Estimates for ideal, clean interfaces

Formula	Method	Remark	Work of separation [J/m²]
body-centered cubic Na(111)/trigonal Ni2In3(10-10) interface	surrogate r2SCAN+rVV10	-	1.38
orthorhombic KO(111)/trigonal SiO2(10-10) interface	surrogate r2SCAN+rVV10	-	0.97
P-3m1 TiS2(0001) on F-43m GaSb(110)	surrogate r2SCAN+rVV10	-	0.37
Fm-3m Ag(110) on P4/mmm CoPt(100)	surrogate r2SCAN+rVV10	-	2.63
P42/mnm FeF2(110) on R-3m CuCrO2(1-102)	surrogate r2SCAN+rVV10	-	1.14
hexagonal WC(11-20)/tetragonal Ba4Sb2O(101) interface	surrogate r2SCAN+rVV10	this method failed a lab check: work of separation	1.84
tetragonal SnF4(001)/tetragonal BaO2(001) interface	surrogate r2SCAN+rVV10	-	0.29
face-centered cubic Ag(110)/rhombohedral InSe(0001) interface	surrogate r2SCAN+rVV10	this method failed a lab check: work of separation	0.62
tetragonal SrO2(001)/cubic ZnS(110) interface	surrogate r2SCAN+rVV10	-	0.33
cubic ScPd3(100)/hexagonal Hf(0001) interface	surrogate r2SCAN+rVV10	-	4.89
face-centered cubic Ac(100)/hexagonal Re(0001) interface	surrogate r2SCAN+rVV10	-	2.97
Pmn21 Ag3AsS4(010) on I41/a CaMoO4(112)	surrogate r2SCAN+rVV10	-	0.5
P63/mmc Mg(10-11) on F-43m BeTe(110)	surrogate r2SCAN+rVV10	this method failed a lab check: work of separation	0.69
α-Al(100)/pyrochlore Gd2Ti2O7(100) interface	surrogate r2SCAN+rVV10	this method failed a lab check: work of separation	1.37
hexagonal Zr5Ge3(0001)/FeB-type ZrGe(001) interface	surrogate r2SCAN+rVV10	-	2.95
cubic ScS(100)/rhombohedral Fe2O3(0001) interface	surrogate r2SCAN+rVV10	this method failed a lab check: work of separation	1.86
P63/mmc Mg(0001) on Im-3m Ta(110)	surrogate r2SCAN+rVV10	-	2.8
Cmc21 WP2(010) on Fm-3m Co(100)	surrogate r2SCAN+rVV10	-	3.05
YOF(0001) covered by TiN(001)	surrogate r2SCAN+rVV10	this method failed a lab check: a work of adhesion's change between two substrates	0.57
Fm-3m TaN(100) on Pm-3m TiIr3(100)	surrogate r2SCAN+rVV10	-	4.64
hexagonal close-packed Lu(10-10)/tetragonal TiAl(110) interface	surrogate r2SCAN+rVV10	-	2.72
α-Al(100)/pyrite CuS2(110) interface	surrogate r2SCAN+rVV10	-	2.57
P4/mmm NbRu(101) on P63/mmc MoTe2(0001)	surrogate r2SCAN+rVV10	this method failed a lab check: work of separation	1.38
bcc Cr(110)/orthorhombic CuSe2(101) interface	surrogate r2SCAN+rVV10	-	3.56